Estimates for ideal, clean interfaces

We ran ML-r²SCAN+rVV10 on P63/mmc Ti(10-11) on I4/mmm MoSi2(110) and found that its ideal work of separation is 4.45 J/m².